Predictions of a model fitted to DFT for real and hypothetical materials (not simulated directly).

NbK2F7 in No. 14, (001) surface | ML-r2SCAN | ionization potential 8.60 eV
AlBa2HO3 in No. 129, vacant H site (VH), growth conditions most conducive to defect formation | ML-r2SCAN with HSE06 band edges (remark: further charges may be stable) | defect formation energy at mid-gap -0.45 eV
W3Ca in No. 194, (30-31) surface | ML-r2SCAN+rVV10 | work function φ 3.28 eV
glassy SiO2-ZrO2-Na2O-Al2O3 (molar ratio 66.3:21.3:6.2:6.2) | ML-r2SCAN+rVV10 (remark: a learned potential made the glass) | per-atom formation energy -3.08 eV/atom
glassy C10N38Si52 (mass density 3.097 g cm⁻³) | ML-r2SCAN+rVV10 (remark: a learned potential made the glass) | modulus of elasticity 275 GPa
InAs/In0.6875Al0.3125As0.75P0.25 on AlAs0.125Sb0.875(001) | ML-HSE06 + SOC (remark: this method failed a lab check) | CBO (In0.6875Al0.3125As0.75P0.25 relative to InAs) 0.50 eV
HgNaPO4 in No. 63 | ML-r2SCAN | shear modulus μ 31.1 GPa
W2B on Ga2AsP(001) | ML-r2SCAN | interfacial energy 1.89 J m⁻²
Al0.4375Ga0.5625N–In0.375Ga0.625N heterointerface grown on AlN(0001) | ML-HSE06 + SOC (remark: this method failed a lab check) | CBO (In0.375Ga0.625N relative to Al0.4375Ga0.5625N) -1.50 eV
LaCuOSe (102) contacted by cubic TaN (100) | ML-r2SCAN+rVV10 with HSE06 band edges (remark: this method failed a lab check) | Schottky barrier Φn 0.97 eV
ordered Hf0.25Ti0.75O2 in No. 13 | ML-HSE06 | static relative permittivity 40.8
Ta7Nb3GaIrC5 in P4/nmm | ML-r2SCAN | plasma frequency 3.60 eV
Ga2Ba3F12 in No. 58 | ML-r2SCAN | electron band mass 0.58 m₀
GaNb2V in No. 123 | ML-r2SCAN | ΔHf -0.20 eV/atom
CuZn (110)/1L GaS contact | ML-r2SCAN+rVV10 with HSE06 band edges (remark: this method failed a lab check) | Schottky barrier Φn 0.87 eV
Cu2W in No. 139, (110) surface | ML-RPBE | N adsorption energy (RPBE) -0.90 eV